Estimates for ideal, clean interfaces

{"formula": "R-3m GaGeTe(0001) on I41/amd ThCl4(101)", "xc": "surrogate r2SCAN+rVV10", "separation work [J/m²]": 0.16}